Source of all values: a machine-learned model estimating the named method's output, not calculations or measurements. Some random noise has been added.

According to estimated r2SCAN meta-GGA, the interface segregation energy (lowest-energy interface site minus semiconductor bulk site) for the Cr interstitial sitting between the Hf2Pd film and the Si (001) surface (remark: an idealized interface) equals about -2.3 eV.
Note that the estimated r2SCAN meta-GGA segregation energy (minimum dopant energy over interface sites minus its energy within the semiconductor) for an interface between Yb and Si (111) containing a substitutional As atom (remark: an idealized interface) is -0.8 eV.
[estimated HSE06 hybrid DFT] The binding energy of the complex (neutral pair from neutral constituents, > 0 is attractive) for Nb on Ge's site next to interstitial H in zinc-blende SiGe (F-43m, an ordered alloy) is 1.8 eV.
Note that the estimated HSE06 hybrid DFT E_bind (neutral defects, positive means attraction) for the Ta_Ga–O_i center in indium gallium zinc oxide (P2/m, an ordered alloy) is about 2.94 eV.
If you need the complex binding energy (sum of the two neutral formation energies minus that of the neutral pair) for 1L-WS2 containing Ag on the W sublattice and Bi on the W sublattice as nearest neighbours, estimated HSE06 hybrid DFT gives 1.12 eV.
Based on estimated r2SCAN meta-GGA, the relaxed separation work for AgMg (110) on MoB2 (10-14) with an amount of C equivalent to 1/2 ML between them (remark: not checked against measurements) is estimated at 2.3 J m-2.
For reference, the estimated HSE06 hybrid DFT binding energy (positive if they attract) (between neutral defects) for the yttrium–zinc complex (Y(Si)–Zn(i)) in zircon-type ZrSiO4 is about 6.7 eV.
Our estimated HSE06 hybrid DFT estimate of the binding energy (positive if they attract) (between neutral defects) for Cd_Si–Ni_i in Si-I is 1.61 eV.
